Output of a DFT surrogate for real and hypothetical materials (not simulated directly)

At the ML-r2SCAN level, ScYAs4 [P-6m2] shows an estimated band gap of 0.00 eV.

According to ML-r2SCAN, a Hf₃W gate electrode on amorphous hafnium oxide, interfacial oxygen 7 nm⁻² (remark: a learned potential made the glass; this method failed a lab check) has an effective work function of 3.48 eV.

At the ML-RPBE level, Au2 In3 La3(202̄1) [P6̄2m] shows an adsorption energy of O by RPBE of -2.19 eV.

According to ML-r2SCAN+rVV10 with HSE06 band edges, KHoS₂(0001) [R3̄m] on boron phosphide (110) [F4̄3m] (remark: 4f levels left out) has a valence offset (film less substrate) of 0.94 eV.